Formula	Space group	System	Theory	Site-exchange energy for two neighboring atoms [eV]
Sm7ZnCd14Rh31	P6/mmm, hexagonal	interchange of one Cd atom and one Sm atom, charge: 0	ML-r2SCAN	0.73
YHf2Ru	P4/mmm, tetragonal	interchange of one Hf atom and one Y atom, charge: 0	ML-r2SCAN	0.46
Ca8Po6TeS	P-1, triclinic	interchange of one S atom and one Po atom, charge: 0	ML-r2SCAN	-0.06
ScSiO3	Pnma	Sc and Si on each other's sites, charge: 0	ML-r2SCAN+U	2.73
Ti3InAg	Pm-3m, cubic	interchange of one In atom and one Ti atom, charge: 0	ML-r2SCAN	1.27
Mg2P2O7	P-1	Mg and P on each other's sites, charge: 0	ML-r2SCAN	4.38
Sr5Ca3Te8	R-3m, rhombohedral	interchange of one Te atom and one Sr atom, charge: 0	ML-r2SCAN+rVV10	6.83
Zr4Co7Si6	Cmmm, orthorhombic	interchange of one Si atom and one Co atom, charge: 0	ML-r2SCAN	1.62
CdCuF4	I4/mcm, tetragonal	interchange of one Cd atom and one Cu atom, charge: 0	ML-r2SCAN	1.32
La7V2P7WO28	P-4m2, tetragonal	interchange of one P atom and one La atom, charge: 0	ML-r2SCAN+U	5.17
Mn3ZnN	Pm-3m	Mn and Zn on each other's sites, charge: 0	ML-r2SCAN	1.66
GaAl7N8	Cm, monoclinic	interchange of one Al atom and one Ga atom, charge: 0	ML-r2SCAN	-0.18
MnIr7	Fm-3m	Ir and Mn on each other's sites, charge: 0	ML-r2SCAN	0.22
TiZn16Ni3	C2/m, monoclinic	interchange of one Zn atom and one Ti atom, charge: 0	ML-r2SCAN	0.91
BaSrHf2O6	P4/mmm, tetragonal	interchange of one Sr atom and one Ba atom, charge: 0	ML-r2SCAN	0.32
Sr8Al3Ga9Si4	P2/m, monoclinic	interchange of one Al atom and one Si atom, charge: 0	ML-r2SCAN	0.23
Sc2TaSn3S3	I4/m, tetragonal	interchange of one Sc atom and one Sn atom, charge: 0	ML-r2SCAN	2.14
kappa-Hf9Re4B	-	interchange of one Re atom and one Hf atom, charge: 0	ML-r2SCAN	2.69
Ca3AuIn2	P-31m, trigonal	interchange of one In atom and one Ca atom, charge: 0	ML-r2SCAN	1.25
Bi2CoO6	Pc	Bi and Co on each other's sites, charge: 0	ML-r2SCAN	0.90
RhSn2	Cmce	Rh and Sn on each other's sites, charge: 0	ML-r2SCAN	2.83
Mg8PbBi6	R-3, rhombohedral	interchange of one Pb atom and one Mg atom, charge: 0	ML-r2SCAN+rVV10	1.01
Hf3O3N2	Cmc21	Hf and N on each other's sites, charge: 0	ML-r2SCAN	9.81
Sr2RhVO6	I4/m, tetragonal	interchange of one Sr atom and one Rh atom, charge: 0	ML-r2SCAN+U	3.88